A fitted model's guesses for materials that may not exist (not first-principles results)

Pt alloyed with Br (T = 650 K); ML-DFT-r2SCAN; segregation free energy at grain boundaries (ΔF_seg): -0.98 eV
Ni alloyed with Mn (T = 800 K); ML-DFT-r2SCAN; segregation free energy at grain boundaries (ΔF_seg): -0.21 eV
Al alloyed with Te (T = 800 K); ML-DFT-r2SCAN; segregation free energy at grain boundaries (ΔF_seg): -1.07 eV
Mo alloyed with La (T = 800 K); ML-DFT-r2SCAN; segregation free energy at grain boundaries (ΔF_seg): -2.14 eV
W alloyed with I (T = 800 K); ML-DFT-r2SCAN; segregation free energy at grain boundaries (ΔF_seg): -2.33 eV
Au alloyed with Ir (T = 900 K); ML-DFT-r2SCAN; segregation free energy at grain boundaries (ΔF_seg): -0.06 eV
Al alloyed with P (T = 650 K); ML-DFT-r2SCAN; segregation free energy at grain boundaries (ΔF_seg): -0.58 eV
Rh alloyed with Pt (T = 450 K); ML-DFT-r2SCAN; segregation free energy at grain boundaries (ΔF_seg): -0.22 eV
Ag alloyed with Pb (T = 600 K); ML-DFT-r2SCAN; segregation free energy at grain boundaries (ΔF_seg): -0.30 eV
Cu alloyed with O (T = 650 K); ML-DFT-r2SCAN; segregation free energy at grain boundaries (ΔF_seg): -0.83 eV
Pd in Al at 500 K; ML-DFT-r2SCAN; segregation free energy at grain boundaries (ΔF_seg): -0.38 eV
Ti alloyed with Sr (T = 900 K); ML-DFT-r2SCAN; segregation free energy at grain boundaries (ΔF_seg): -0.46 eV
Li in Mo at 600 K; ML-DFT-r2SCAN; segregation free energy at grain boundaries (ΔF_seg): -0.58 eV
Ir alloyed with Mg (T = 500 K); ML-DFT-r2SCAN; segregation free energy at grain boundaries (ΔF_seg): -0.44 eV
Al in Pt at 600 K; ML-DFT-r2SCAN; segregation free energy at grain boundaries (ΔF_seg): -0.01 eV
Tc in Ni at 850 K; ML-DFT-r2SCAN; segregation free energy at grain boundaries (ΔF_seg): -0.22 eV